Values estimated by a neural network for real and hypothetical materials (not first-principles results)

Calculations on Sb2ZnO4 [C2/m, monoclinic] with ML-r2SCAN meta-GGA yield an electron DOS mass m_de of 1.6 m_e. With ML-r2SCAN+rVV10, we obtain for Pb12H11N2O8V [P21/m] an electron DOS mass m_de of 1.3 m_e.